Approximate values: calculated results with some random noise added.

At the approximate r²SCAN level, the average segregation energy per defect for a Σ3(111) boundary in iridium containing an interstitial nitrogen impurity at site 2 is -1.4 eV.
The (2-/+) level's depth below the conduction band minimum that approximate HSE assigns to the complex formed by indium replacing hafnium and nitrogen replacing oxygen (In_Hf–N_O) in monoclinic hafnium oxide (No. 14) is about 3.9 eV.
Result for the complex formed by lanthanum replacing hafnium and the hydrogen interstitial (La_Hf–H_i) in ordered Hf0.5Zr0.5O2 (No. 7, atomically ordered alloy), approximate HSE level, complex binding energy (isolated defects minus complex) for Fermi level in the middle of the gap: 0.3 eV.
Density functional theory with approximate HSE puts the complex binding energy (isolated defects minus complex) for neutral defects for the complex formed by fluorine replacing carbon and the fluorine interstitial (F_C–F_i) in 4H-silicon carbide at 4.38 eV.
Result for the WTeS/HfSeS vdW heterojunction (remark: this method failed a lab check: barrier for holes), approximate r²SCAN+rVV10 with HSE06 band edges level, band offset VBM(bottom layer) − VBM(top layer): -0.8 eV.
In approximate r²SCAN, the solute segregation energy ΔE_seg referenced to a bulk-like site in Si associated with a substitutional Pb impurity (Ge or Si site) at the Si0.75Ge0.25-on-Si(110) interface (sheet concentration of 1.19×10¹⁴ atoms/cm²) (remark: the alloy is an ordered stand-in) is -0.01 eV.
The entry for the HfS2/GaS vdW heterojunction (remark: this method failed a lab check: barrier for holes) records the approximate r²SCAN+rVV10 with HSE06 band edges band offset VBM(bottom layer) − VBM(top layer) as 0.31 eV.
The value we adopt for the approximate r²SCAN+rVV10 with HSE06 band edges band offset CBM(film) − CBM(substrate) of SnS(100) (Pnma) on ZnTe(110) (F-43m) is about -0.2 eV.
Modelling the complex formed by the hydrogen interstitial and the oxygen interstitial (H_i–O_i) in germanium with approximate HSE, one finds that the complex binding energy (isolated defects minus complex) for neutral defects is about 1.0 eV.
When As on Ge's site next to Bi on Ge's site in diamond-cubic Ge (Fd-3m) is treated with approximate r²SCAN, the complex binding energy (isolated defects minus complex) for As_Ge^+ + Bi_Ge^+ -> (As_Ge–Bi_Ge)^2+ is -0.4 eV.
Our approximate HSE estimate of the 3D migration barrier for diffusion of arsenic-site phosphorus via arsenic vacancies in gallium arsenide (-1 charge state) is 2.55 eV.
For the PdSe2/MoTeS vdW heterojunction (remark: this method failed a lab check: barrier for holes), approximate r²SCAN+rVV10 with HSE06 band edges gives the band offset VBM(bottom layer) − VBM(top layer) as -0.66 eV.
The entry for P6/mmm ThIr5(0001) on Pa-3 SrN2O6(111) (remark: this method failed a lab check: a barrier's change between two metals on one substrate) records the approximate r²SCAN+rVV10 with HSE06 band edges φBp as about 5.53 eV.
For a system consisting of Al_Ge or Al_Si at the interface between Si and the Si0.75Ge0.25(001) substrate (sheet concentration of 1.66×10¹⁴ atoms/cm²) (remark: the alloy is an ordered stand-in), the approximate r²SCAN solute segregation energy ΔE_seg referenced to a bulk-like site in Si is about -0.2 eV.
Approximate HSE predicts the highest TS energy among impurity hops for diffusion of oxygen-site fluorine via oxygen vacancies in hafnium oxide (No. 29, polar orthorhombic, +3 charge state) (remark: The guest and the vacancy have formal charges of one sign, so they may repel, and be kept together only by the definition) to be 0.41 eV.
If approximate dielectric-dependent hybrid + SOC is used for the junction between SrZrxSn1−xO3 (x = 0.75) and BiScO3 on BiScO3(001) (remark: this method failed a lab check: barrier for electrons), the resulting band offset CBM(second layer) − CBM(first layer) is -1.7 eV.
